Within ML-r²SCAN, Zr₅Nb₂Au (space group I4/mmm, tetragonal) is found to have a C11 of 156 GPa.
CaAl₄Sn₂Sb₂₄Rh₉ (space group I4̄2m, tetragonal) was studied in ML-r²SCAN, where its C11 equals 163 GPa.
Within ML-r²SCAN, Sr₃AlAg₂In₃ (space group P6̄2m, hexagonal) is found to have a C11 of 66 GPa.
Within ML-r²SCAN, YHfCCl (space group Pmm2, orthorhombic) is found to have a C11 of 215 GPa.